All values below are estimates from a machine-learned model of what the named method would give, not calculations or measurements. Some random noise has been added.

Here the binding energy (positive if they attract) (between neutral defects) for the tantalum–niobium complex (TaY–NbY) in cubic Y2O3 (Ia-3) is given by surrogate hybrid DFT (HSE06) as -0.53 eV.
As for a Be substitutional next to interstitial Cu (Be$_\text{Ge}$–Cu$_\text{i}$) in α-Ge, the binding energy of the complex (isolated defects minus complex) for neutral defects with surrogate hybrid DFT (HSE06) comes out at 1.7 eV.
The surrogate hybrid DFT (HSE06) pairing energy (> 0 is attractive) for neutral defects for Se on O's site next to interstitial Sc in cubic Y2O3 (Ia-3) is about 0.4 eV.
Question: For a layer of Ir(111) on a substrate of YF$_3$(111) with oxygen at 1/3 monolayer coverage sandwiched between them (remark: not checked against measurements), what is the interfacial work of separation in surrogate DFT (r2SCAN)? Answer: 0.2 J/m².
Turning to the titanium interstitial located at the Si(110)/Er$_3$Si$_5$ (AlB2 type with ordered vacancies) boundary (remark: an idealized interface), the surrogate DFT (r2SCAN) segregation energy amounts to -2.26 eV.
Q: What is the surrogate hybrid DFT (HSE06) binding energy (positive if they attract) (between neutral defects) for fluorine at an interstitial site neighboring carbon at an interstitial site in wurtzite zinc oxide? A: 2.6 eV.
Surrogate DFT (r2SCAN) predicts the relaxed work of separation (cost per unit area of detaching the film, with the impurity on the more favourable face) for K(110)/TiC(110) with nitrogen at a dose of 5.0e14 cm^-2 between film and substrate (remark: not checked against measurements) to be 1.3 J/m².
Within surrogate hybrid DFT (HSE06), the neutral-interstitial binding energy for boron at an interstitial site trapped by a cluster of three As substituted next to a vacancy in diamond-cubic germanium (Fd-3m) comes to 3.6 eV.
Evaluating the E$_{bind}$ (neutral pair from neutral constituents, > 0 is attractive) for substitutional phosphorus complexed with substitutional tungsten in diamond-cubic Ge with surrogate hybrid DFT (HSE06) gives 1.6 eV.
The entry for Sr on Ti's site next to interstitial Ru in anatase TiO2 (I41/amd) records the surrogate hybrid DFT (HSE06) binding energy of the complex (neutral pair from neutral constituents, energy cost of separating the pair) as 4.29 eV.
The surrogate hybrid DFT (HSE06) prediction for the incremental binding energy (separate cluster and interstitial minus the combined complex, all neutral) of an interstitial platinum atom attached to a single SbV defect in diamond-cubic Ge (Fd-3m) is 3.5 eV.
In surrogate DFT (r2SCAN), the relaxed separation work (lower of the values for leaving the impurity on the film or on the substrate) associated with Au(111) deposited over boron at a coverage of 0.33 ML on BaSO$_4$(100) (remark: not checked against measurements) is about 0.39 J/m².
Using surrogate hybrid DFT (HSE06), we find that the complex binding energy for neutral defects (isolated defects minus complex) for Cl on O's site next to interstitial Hf in theta-Al2O3 (C2/m) is about -1.3 eV.
If you need the association energy (> 0 is attractive) for neutral defects for the S_As-Y_B complex in zinc-blende BAs, surrogate hybrid DFT (HSE06) gives 1.68 eV.
